Every entry in this file is a machine-learned estimate of what the listed functional would return, not a calculated or measured result. Some random noise has been added.

Turning to Al on a host lattice site located at the Si(001)/amorphous Ta0.9Nb0.1O2.5 boundary (remark: an idealized interface; a learned potential made the glass), the ML-r2SCAN segregation energy (energy change on moving the dopant from inside the semiconductor to its most stable interface site) amounts to -0.73 eV.
Method: ML-r2SCAN; property: interfacial dopant segregation energy; structure: a single Sb atom replacing Si at the plane of contact between K (bcc) and Si(111) (remark: an idealized interface); value: about -2.0 eV.
With the ML-r2SCAN functional, the interfacial dopant segregation energy for an interstitial Hf atom at the interface between amorphous SiO1.22N0.52 and SiGe(001) (remark: an idealized interface; a learned potential made the glass) works out to -5.3 eV.
ML-HSE06 binding energy (drop in energy from two distant neutral defects to one neutral pair) for Sn on the Si sublattice with an interstitial Ta atom as its nearest neighbour in Si: 0.5 eV.
Property: relaxed work of separation (impurity left on the energetically preferred surface); system: an interface holding S at an areal density of 11.6 nm^-2 between Ce(111) and PtCoO2(11-20) (delafossite structure) (remark: not checked against measurements); ML-r2SCAN value: 3.00 J/m².
The predicted binding energy (neutral pair relative to its separate neutral parts, positive if bound) for Mn on the Si sublattice paired with one Hf atom in place of a host Ge atom at nearest-neighbour distance in SiGe, using ML-HSE06, is about 1.4 eV.
For reference, the ML-HSE06 neutral-pair binding energy for the first-neighbour pair formed by one Ag atom in an interstitial position and the P_Zr substitutional defect in ZrSiO4 is 3.23 eV.
This section concerns the first-neighbour pair formed by one Ru atom adsorbed on the sheet and an extra Zr atom on the monolayer in monolayer WS2, whose neutral binding energy (referenced to the two isolated neutral defects, positive if pairing is favoured) in ML-HSE06 is 2.7 eV.
Property: pair binding energy (energy of the isolated neutral defects minus that of the neutral pair); system: the 1NN complex of Zr at an interstitial site with one Mo atom in an interstitial position in GaAs (F-43m); ML-HSE06 value: about 0.75 eV.
The ML-r2SCAN number for the relaxed separation energy per unit area of a film of In(101) on MoSi-ended A15-type Mo3Si(001) with a sheet density of 3.4e14 H atoms per cm² at the interface (remark: not checked against measurements) is 1.6 J/m².
Q: What is the ML-HSE06 pairwise binding energy for the V_Mg defect in the first coordination shell of one Ba atom in place of a host Mg atom in MgO (Fm-3m) (remark: all defects neutral)? A: 0.7 eV.
For the Hf2Ga3/Ge(111) heterointerface hosting a substitutional Se atom (remark: an idealized interface), the segregation energy (minimum dopant energy over interface sites minus its energy within the semiconductor) at the ML-r2SCAN level of theory is about -3.11 eV.
